Mg2Cu on a 4H-SiC(0001) substrate was studied in ML-DFT-r2SCAN, where its specific interfacial energy equals 1.5 J/m^2.
ScGa2 on a ZnTe(110) substrate was studied in ML-DFT-r2SCAN, where its specific interfacial energy equals 0.4 J/m^2.
MnSi on a GaN(10-10) substrate was studied in ML-DFT-r2SCAN, where its specific interfacial energy equals 2.6 J/m^2.
Within ML-DFT-r2SCAN, ZrCu5 on a Si(111) substrate is found to have a specific interfacial energy of 0.3 J/m^2.
ZrIr3 on Si(001), with segregated Pt was studied in ML-DFT-r2SCAN, where its specific interfacial energy equals -0.4 J/m^2.
Within ML-DFT-r2SCAN, IrO2 on a Ga2AsP(001) substrate is found to have a specific interfacial energy of -1.6 J/m^2.
Within ML-DFT-r2SCAN, Ti3Rh5 on a Si(110) substrate, with B segregated at the interface is found to have a specific interfacial energy of 0.0 J/m^2.
Within ML-DFT-r2SCAN, MgAg on a 3C-SiC(001) substrate is found to have a specific interfacial energy of 1.9 J/m^2.
Within ML-DFT-r2SCAN, Ta2Co on CdTe(001) is found to have a specific interfacial energy of 1.0 J/m^2.
GdSi on an In2AsP(001) substrate was studied in ML-DFT-r2SCAN, where its specific interfacial energy equals -0.5 J/m^2.
Within ML-DFT-r2SCAN, Pd on a Si(110) substrate, with Y segregated at the interface is found to have a specific interfacial energy of -3.8 J/m^2.
Within ML-DFT-r2SCAN, Mg5Ga2 on a Ge(110) substrate is found to have a specific interfacial energy of 0.5 J/m^2.
Within ML-DFT-r2SCAN, Bi on an AlGaAs2(110) substrate is found to have a specific interfacial energy of 0.7 J/m^2.
Within ML-DFT-r2SCAN, VRh3 on c-BN(110) is found to have a specific interfacial energy of 3.8 J/m^2.
PdSn on a Ge(001) substrate was studied in ML-DFT-r2SCAN, where its specific interfacial energy equals 0.8 J/m^2.
Within ML-DFT-r2SCAN, ZrGe on InGaP2(110) is found to have a specific interfacial energy of 0.3 J/m^2.
Within ML-DFT-r2SCAN, Mo2B on an AlSb(001) substrate is found to have a specific interfacial energy of 1.5 J/m^2.
VN on a ZnO(0001) substrate was studied in ML-DFT-r2SCAN, where its specific interfacial energy equals -0.8 J/m^2.
Within ML-DFT-r2SCAN, ReSi on an α-Ga2O3(0001) substrate is found to have a specific interfacial energy of -0.2 J/m^2.
Within ML-DFT-r2SCAN, ScSi on an InAs(110) substrate is found to have a specific interfacial energy of -0.2 J/m^2.
LaRh3 on a c-BN(001) substrate was studied in ML-DFT-r2SCAN, where its specific interfacial energy equals 3.4 J/m^2.
Within ML-DFT-r2SCAN, ScSi on a GaAs(110) substrate is found to have a specific interfacial energy of -0.3 J/m^2.
PtIn2 on an InGaP2(001) substrate was studied in ML-DFT-r2SCAN, where its specific interfacial energy equals 0.9 J/m^2.
Within ML-DFT-r2SCAN, CuAl on In2AsP(001) is found to have a specific interfacial energy of 0.9 J/m^2.